Surrogate-model predictions

Calculations on a complex of magnesium replacing an aluminum atom and a selenium atom occupying an oxygen site in α-Al2O3 (R-3c) with surrogate HSE06 yield a defect-pair binding energy for Mg_Al(-1) + Se_O(+1) → Mg_Al–Se_O(0) of 0.79 eV.
Calculations on Bi on the C sublattice in the first coordination shell of O substituting for C in 3C-SiC with ML-HSE06 yield a defect-pair binding energy for Bi_C(0) + O_C(+1) → Bi_C–O_C(+1) of 1.32 eV.